Task: estimate the ML-r2SCAN and HSE06 result for trigonal LaInIrO6 in P-31c, #163.
Answer: lattice contribution to the permittivity ε_latt 17